According to an ML model of a dielectric-dependent hybrid+SOC, the β-(In$_{x}$Ga$_{1-x}$)$_{2}$O$_{3}$ (x = 0.125)/β-(Al$_{x}$Ga$_{1-x}$)$_{2}$O$_{3}$ (x = 0.75) heterojunction, pseudomorphic on β-Al$_{0.25}$Ga$_{1.75}$O$_{3}$(001) (remark: this method failed a lab check) has a VBO (β-In$_{0.25}$Ga$_{1.75}$O$_{3}$ − β-Al$_{1.5}$Ga$_{0.5}$O$_{3}$) of 0.31 eV.